Properties predicted by machine learning for known or invented materials (not simulated directly)

Q: What does ML-r2SCAN meta-GGA give for one indium and one phosphorus atom with their lattice sites swapped in Cu1 In3 P2 Te2 (space group Cc, no. 9) (charge: 0)?
A: The formation energy of a pair of neighbouring anti-site defects is 1.90 eV.